# Properties predicted by machine learning for known or invented materials

Q: What does ML-r2SCAN+rVV10 give for the carbon–nitrogen anti-site defect pair in monoclinic CH7CdN9 [C2/c] (charge: 0)?
A: The ΔE for site exchange of a nearby atom pair is 0.62 eV.

Q: What does ML-r2SCAN+rVV10 with HSE06 band edges give for YIr2(100) (Fd-3m)/MgSiAs2(100) (I-42d) (remark: this method failed a lab check)?
A: The n-type SBH is 0.80 eV.

Q: What does ML-r2SCAN+rVV10 give for tetragonal Ca2GeCeTe4(100) surface [I4/mmm]?
A: The WF is 3.61 eV.

Q: What does ML-r2SCAN+rVV10 with HSE06 band edges give for an O vacancy defect (VO) in triclinic Al2Si4O11 [P-1] (under the most favorable growth conditions for the defect) (remark: further charges may be stable)?
A: The formation energy (EF = Eg/2) is 1.30 eV.

Q: What does ML-r2SCAN give for rhombohedral Fe3Si4Ni3Rh6 [R3m]?
A: The heat of formation is -0.51 eV/atom.

Q: What does ML-r2SCAN give for tetragonal Ba6Al2O10 [I4/m]?
A: The hole effective mass is 3.5 mₑ.

Task: estimate the ML-r2SCAN+rVV10 with HSE06 band edges result for S vacancy in Pb2YInS5 [Cmc21] (in the growth that favours it most) (remark: further charges may be stable).
Answer: formation energy (EF = Eg/2) 1.25 eV

Q: What does ML-HSE06 on a learned potential's paths give for P vacancy (Vac_P) diffusion in monoclinic Al2Sr3P4 [C2/c] (ion charge: -3, path: the easiest)?
A: The migration energy ΔEm is 1.04 eV.

Q: What does ML-r2SCAN+U give for triclinic Ti2MgCuO6(010) surface [P-1]?
A: The E_surf is 0.97 J/m^2.

Q: What does ML-r2SCAN and HSE06 give for triclinic Ba2CuH2Se4O12 [P-1]?
A: The εs is 7.6.

Q: What does ML-r2SCAN+rVV10 give for amorphous Si57La32Y11 oxynitride with 34% N (remark: a learned potential made the glass)?
A: The energy of formation ΔEf is -2.69 eV/atom.

Task: estimate the ML-r2SCAN result for cubic ReHfLuC4Se [F-43m] (remark: without LO-TO splitting).
Answer: top zone-centre optical mode 1369 cm-1

Task: estimate the ML-r2SCAN+rVV10 result for the (01-12) surface of Bi2SbTe5 [R-3m].
Answer: E_surf 0.32 J/m^2

Task: estimate the ML-r2SCAN result for hexagonal PbZnPuBaF12 [P6_3mc].
Answer: B0 52 GPa

Task: estimate the ML-r2SCAN result for tetragonal Mo6VTa(001) surface [P4/mmm].
Answer: E_surf 3.28 J/m^2

Task: estimate the ML model of a dielectric-dependent hybrid with spin–orbit coupling result for the β-AlInxGa1−xO3 (x = 0.5)–β-(InxGa1−x)2O3 (x = 0.25) heterointerface, pseudomorphic on β-Ga2O3(−201) (remark: this method failed a lab check).
Answer: conduction-band offset (β-In0.5Ga1.5O3 minus β-AlIn0.5Ga0.5O3) -0.46 eV

Task: estimate the ML-r2SCAN result for Ni2PtGe4 [R-3m].
Answer: heat of formation -0.26 eV/atom

Q: What does ML-r2SCAN give for the scandium–gallium anti-site defect pair in tetragonal Ga2ScCa [P4/mmm] (charge: 0)?
A: The ΔE for site exchange of a nearby atom pair is 1.60 eV.

Task: estimate the ML-r2SCAN result for tetragonal TaNb2Si2 [P4/mbm].
Answer: room-temperature resistivity 31.0 μΩ·cm

Q: What does ML-r2SCAN give for tetragonal CeCdAs2O8 [I-4m2]?
A: The εs is 15.5.

Task: estimate the ML-r2SCAN result for tetragonal Cd6AsRhSe3S4 [I-42d] (temp. 300 K).
Answer: κL (isotopically pure) 2.14 W m-1 K-1

Task: estimate the ML-r2SCAN with HSE06 band edges result for a C-on-O substitution (CO) in α-BaHfP2O8 (under the most favorable growth conditions for the defect) (remark: further charges may be stable).
Answer: formation energy (EF = Eg/2) 4.12 eV

Task: estimate the ML-HSE06 result for cubic CeInCs2F6 [Fm-3m].
Answer: estimated band gap 3.78 eV

Task: estimate the ML-r2SCAN result for monoclinic GaRbGe2O6 [P2/m].
Answer: εs 7.8